These calculated values have been blurred a little, so none is exact.

Within the approximate r2SCAN+rVV10 approximation, the unrelaxed work of separation for WS$_2$ monolayer supported on HfSiS takes the value about 0.19 J/m².
For a system consisting of Cl as an interstitial at the interface of Ge on Si(111) (1.95×10¹⁴ per cm²) (remark: another sort of site lies lower), the approximate hybrid DFT (HSE06) segregation energy (from the interior of Ge) is about 0.02 eV.
The electron barrier from the first layer into the second that approximate HSE06 + SOC assigns to the InAs$_{0.875}$P$_{0.125}$/In$_{0.25}$Ga$_{0.75}$As heterojunction, (001) orientation, at the in-plane lattice constant of InP is 0.05 eV.
We report the approximate HSE06 + SOC hole barrier from the first layer into the second for the InAs/In$_{0.8125}$Al$_{0.125}$Ga$_{0.0625}$As$_{0.875}$Sb$_{0.125}$ heterojunction, (001) orientation, at the in-plane lattice constant of InAs as -0.16 eV.
Based on approximate hybrid DFT (HSE06), the transition level above valence band (+1/0) for C on N's site next to a vacancy of N in Si2N2O (Cmc21) (remark: C_N–v_N(+1) can rearrange into a lower defect; C_N–v_N(0) can rearrange into a lower defect; C_N–v_N can rearrange into a lower defect) is estimated at 1.25 eV.
Approximate r2SCAN+rVV10 work of separation for the NiAl(110)/AlN(10−10) (wurtzite type) interface (remark: this method failed its lab check): 2.25 J/m².
The transition level above valence band (0/-2) for the C$_{\mathrm{As}}$-O$_{\mathrm{As}}$ associate in zinc-blende AlAs, according to approximate hybrid DFT (HSE06), is about 1.71 eV.
Approximate hybrid DFT (HSE06) puts the segregation energy (from the interior of In0.5Ga0.5P) for Be incorporated on Ga or In sites at the In$_{0.5}$Ga$_{0.5}$P/GaAs(001) heterojunction interface (1.56·10¹⁴ at./cm²) at -0.3 eV.
For the N$_{\mathrm{O}}$-Ta$_{\mathrm{Hf}}$ associate in ferroelectric orthorhombic HfO$_2$ (remark: the host may rearrange around N_O–Ta_Hf(+6); N_O–Ta_Hf(+6) may not be converged; the host may rearrange around N_O(+7); N_O(+7) may not be converged), approximate hybrid DFT (HSE06) gives the binding energy (positive if they attract) (Fermi level at the host's own trapped hole's level) as -0.87 eV.
The approximate hybrid DFT (HSE06) number for the binding energy (positive if they attract) (between neutral defects) of the v$_{\mathrm{O}}$-v$_{\mathrm{O}}$ associate in α-quartz GeO$_2$ is 0.25 eV.
Density functional theory with approximate DFT (r2SCAN) puts the upper bound on the migration barrier (within the (0 1 0) plane) for interstitial F (F$_{\mathrm{i}}$) diffusion in C54 TiSi$_2$ at 0.59 eV.
Approximate hybrid DFT (HSE06) predicts the binding energy (positive if they attract) (between neutral defects) for Al on Hf's site next to Zr on Hf's site in monoclinic HfO2 (P21/c) to be about 0.20 eV.
For the conduction offset (film less substrate) of the orthorhombic LaAsTe(101)/cubic La$_2$Hf$_2$O$_7$(110) interface, approximate r2SCAN+rVV10 with HSE06 band edges yields about -2.18 eV.
Checked the approximate hybrid DFT (HSE06) transition level above valence band (+5/+2) for the Mg$_{\mathrm{Ti}}$-N$_{\mathrm{O}}$ associate in anatase TiO$_2$ (#141) (remark: Mg_Ti–N_O(+5) has rearranged away from the named sites; Mg_Ti–N_O(+5) may not be converged) and got 2.6 eV.
Note on the Ge$_{\mathrm{Si}}$-Mg$_{\mathrm{Si}}$ associate in α-quartz SiO$_2$ (remark: the host may rearrange around Ge_Si–Mg_Si(+2); the host may rearrange around Mg_Si(+1); a lower state of Mg_Si(+1) may be missing): binding energy (positive if they attract) (Fermi level at the valence band's top) with approximate hybrid DFT (HSE06) is about 0.42 eV.
Note on the cubic Cu$_2$O(110)/cubic KCl(110) interface: conduction offset (film less substrate) with approximate r2SCAN+rVV10 with HSE06 band edges is about -1.5 eV.
In this work, the segregation energy (from the interior of Al0.5Ga0.5As) for F as an interstitial at the interface of Al0.5Ga0.5As on GaAs(001) (1.56×10¹⁴ per cm²) at the approximate DFT (r2SCAN) level is -0.1 eV.
We consider Mg on Ti's site next to Nb on Ti's site in anatase TiO2 (I41/amd), for which the approximate hybrid DFT (HSE06) metastable transition level above valence band (0/-1) is about 0.7 eV.
